Output of a DFT surrogate (not first-principles results).

We ran an ML model of the study of adsorption in HSE06 (starting from r2SCAN's structures) on the (10-1) surface of CrFe2Pd8 (space group C2/m) and found that its E_ad of H using HSE06 is -0.56 eV.
When the cubic Ag(110)/tetragonal BaHCl(001) contact is calculated with ML-r2SCAN+rVV10 with HSE06 band edges (remark: this method failed a lab check), the electron injection barrier is 1.68 eV.